Estimated by a model fitted to DFT

[estimated HSE06] zinc-blende GaAs, In_Ga substitutional defect adjacent to Cl at an interstitial site: binding energy (positive if they attract) (Fermi level at the conduction band's bottom) = 0.15 eV
[estimated HSE06] 4H-SiC, Zr on C's site next to interstitial F: binding energy of the -1 complex = 0.86 eV
[surrogate HSE06] monoclinic ZrO2 (P21/c), Cl_O substitutional defect and an extra Li atom between lattice sites on neighbouring sites: binding energy with the Fermi level at the conduction band's bottom = 0.31 eV
[ML-HSE06] BN (F-43m), In_B substitutional defect paired with Be substituting for B at nearest-neighbour distance: neutral binding energy = 1.14 eV